# Estimates from a network trained on simulations

When a PdTaC2(10-14) slab (space group R-3m, no. 166) is calculated with ML-DFT (r2SCAN), the N adsorption energy (r2SCAN) is -0.09 eV.
When the (103) surface of NiCo2Ga3 (space group P4/mmm) is calculated with an ML model of the study of adsorption in HSE06+D4 (starting from r²SCAN's structures), the ΔE_H* (HSE06+D4) is -0.61 eV.
We ran an ML model of the study of adsorption in HSE06+D4 (starting from r²SCAN's structures) on a PaMo2Pd6Pt2(11-21) slab (space group P-6, no. 174) and found that its E_ads of CH3 (HSE06+D4) is 0.02 eV.
When a TiZn2Ga(1 1 1) slab (space group P4/mmm, no. 123) is calculated with ML-RPBE, the ΔE_CO* (RPBE) is -1.40 eV.